Estimates for ideal, clean interfaces

compound  theory  work of separation per unit area [J m-2]
I4/mcm W₂B(001)/Fm3̄m Pt(100)  surrogate r²SCAN+rVV10  6.74